Estimates from a network trained on simulations (not first-principles results)

We ran ML-r2SCAN meta-GGA on tetragonal AlCuPbSe4 (I-4, tetragonal) and found that its IR intensity of the most intense mode is 599 km/mol.

We ran ML-r2SCAN meta-GGA on trigonal O6TlV2 (P-31m, trigonal) and found that its IR intensity of the most intense mode is 6281 km/mol.

We ran ML-r2SCAN meta-GGA on tetragonal Ca3La2O6 (I41, tetragonal) and found that its IR intensity of the most intense mode is 2213 km/mol.

When monoclinic Ca3MnO4 (C2/m, monoclinic) is calculated with ML-r²SCAN+U and HSE06, the IR intensity of the most intense mode is 1355 km/mol.

We ran ML-r²SCAN+rVV10 and r²SCAN on monoclinic Ge6N8P3Ra (Cm, monoclinic) and found that its IR intensity of the most intense mode is 2884 km/mol.

We ran ML-r2SCAN meta-GGA on triclinic Ca2O8Zr3 (P-1, triclinic) and found that its IR intensity of the most intense mode is 2181 km/mol.

We ran ML-r2SCAN meta-GGA on orthorhombic LuO9Ta3 (Pnma, orthorhombic) and found that its IR intensity of the most intense mode is 2746 km/mol.

When orthorhombic AlBa2Se5Y (Cmc21, orthorhombic) is calculated with ML-r²SCAN+rVV10 and r²SCAN, the IR intensity of the most intense mode is 469 km/mol.

We ran ML-r2SCAN meta-GGA on monoclinic B2F10HNd (P21/c, monoclinic) and found that its IR intensity of the most intense mode is 1898 km/mol.

When orthorhombic S5Sm2Sn (Pbam, orthorhombic) is calculated with ML-r2SCAN meta-GGA, the IR intensity of the most intense mode is 1088 km/mol.

When monoclinic KTe3TlZr (P21/m, monoclinic) is calculated with ML-r²SCAN+rVV10 and r²SCAN, the IR intensity of the most intense mode is 569 km/mol.

When tetragonal Ag5F8Sm (I-4, tetragonal) is calculated with ML-r2SCAN meta-GGA, the IR intensity of the most intense mode is 751 km/mol.

We ran ML-r²SCAN and HSE06 on KBa2LaF8 (I-4m2) and found that its IR intensity of the most intense mode is 1021 km/mol.

We ran ML-r2SCAN meta-GGA on tetragonal O5Sr3Ti (P4/ncc, tetragonal) and found that its IR intensity of the most intense mode is 1496 km/mol.

We ran ML-r2SCAN meta-GGA on monoclinic O13Rb2Ti6 (C2/m, monoclinic) and found that its IR intensity of the most intense mode is 6239 km/mol.

When monoclinic RaS3V (Cc, monoclinic) is calculated with ML-r²SCAN and HSE06, the IR intensity of the most intense mode is 360 km/mol.